Task: estimate the ML-r2SCAN result for Hf2AlIn2Sn2Rh6 [C2/m].
Answer: stiffness matrix element C33 231 GPa

Q: What does ML-r²SCAN+rVV10 give for YGaTeSe [No. 160]?
A: The stiffness matrix element C33 is 45 GPa.